Estimates for ideal, clean interfaces

Task: estimate the ML-estimated r²SCAN+rVV10 result for orthorhombic PtGe(001) on tetragonal BaTiO3(100) (remark: this method failed a lab check: work of separation).
Answer: ideal work of separation (W_sep) 1.3 J m-2

Q: What does ML-estimated r²SCAN+rVV10 give for δ-UO3(110) on orthorhombic Sr2Nb2O7(010)?
A: The ideal work of separation (W_sep) is 0.8 J m-2.

Q: What does ML-estimated r²SCAN+rVV10 give for Pm-3m NbO(100) on Fm-3m LiBr(110) (remark: this method failed a lab check: work of separation)?
A: The ideal work of separation (W_sep) is 0.7 J m-2.

Task: estimate the ML-estimated r²SCAN+rVV10 result for B2 HoMg(100) on orthorhombic antiperovskite Ba3GeO(010) (remark: this method failed a lab check: work of separation).
Answer: ideal work of separation (W_sep) 1.4 J m-2

Task: estimate the ML-estimated r²SCAN+rVV10 result for trigonal Si3N4(10-10) on perovskite GdGaO3(001).
Answer: ideal work of separation (W_sep) 4.1 J m-2

Q: What does ML-estimated r²SCAN+rVV10 give for cubic Ir(111) on CaFe2O4-type SrIn2O4(001) (remark: this method failed a lab check: work of separation)?
A: The ideal work of separation (W_sep) is 1.8 J m-2.

Q: What does ML-estimated r²SCAN+rVV10 give for Nb(110) on Li2O(110) (antifluorite structure) (remark: this method failed a lab check: a work of adhesion's change between two substrates)?
A: The separation work is 1.7 J m-2.

Q: What does ML-estimated r²SCAN+rVV10 give for CsCl-type NdCd(100) on trigonal Ni2In3(0001)?
A: The ideal work of separation (W_sep) is 2.5 J m-2.

Q: What does ML-estimated r²SCAN+rVV10 give for hexagonal MnBi(10-10) on half-Heusler LiAlSi(110) (remark: this method failed a lab check: work of separation)?
A: The ideal work of separation (W_sep) is 1.4 J m-2.

Q: What does ML-estimated r²SCAN+rVV10 give for Pm-3m ZrRh3(111) on R-3m B6O(0001) (remark: this method failed a lab check: work of separation)?
A: The ideal work of separation (W_sep) is 4.7 J m-2.

Q: What does ML-estimated r²SCAN+rVV10 give for CsCl-type NdCd(110) on tetragonal LaCuOS(001) (remark: this method failed a lab check: work of separation)?
A: The ideal work of separation (W_sep) is 2.2 J m-2.

Q: What does ML-estimated r²SCAN+rVV10 give for bcc Nb(111) on hexagonal WB2(0001)?
A: The ideal work of separation (W_sep) is 4.7 J m-2.

Task: estimate the ML-estimated r²SCAN+rVV10 result for cubic SrTiO3(110) on orthorhombic PbO(100).
Answer: ideal work of separation (W_sep) 0.4 J m-2